CsCoH4 in P31 / ML-r²SCAN+U+rVV10 shifted to the HSE06 gap / refractive index extrapolated to infinite wavelength: 1.87
Au2Cu9Ga2Ir3La2 in Fmm2, no. 42 / ML-DFT (r2SCAN) / interband imaginary permittivity ε″ at 5 eV: 6.95
AsInSeZn in R3m, no. 160 / ML-DFT (r2SCAN) / highest electromechanical coupling constant K² (thickness mode): 0.12 %
F8LaMn3O8Ta2 in P-1, no. 2, at T = 300 K / ML-r²SCAN+U / heat-capacity-weighted anharmonic linewidth (% of frequency): 3.02
BiGe3Te4Y8 in R-3m, no. 166 / ML-r²SCAN+rVV10 / formation energy with SOC: -1.42 eV per atom
Ca2Ni3Ir4Pd3Pt4 in P-4m2 / ML-DFT (r2SCAN) / longitudinal speed of sound: 4.55 km/s
BiDy2S2 in I4/mmm, no. 139 / ML-DFT (r2SCAN) / λ_dip (reflectance): 468 nm
CuP2S10Ti2 in Immm, no. 71 / ML-DFT (r2SCAN) / elastic constant C66: 14.6 GPa